Estimated by a model fitted to DFT

gallium arsenide (GaAs), Ga$_{i}$-Zr$_{Ga}$ complex
functional: surrogate hybrid DFT (HSE06)
association energy for (Zr$_{Ga}$-Ga$_{i}$)$^{+}$ formed from Zr$_{Ga}^{+}$ + Ga$_{i}^{+}$ + e⁻ (positive if bound): 0.24 eV

Si2N2O (Cmc21), Cl on O's site next to Sb on Si's site
functional: ML-predicted hybrid DFT (HSE06)
association energy for (Cl$_{O}$-Sb$_{Si}$)$^{0}$ formed from Cl$_{O}^{+}$ + Sb$_{Si}^{-}$ (positive if bound): 1.99 eV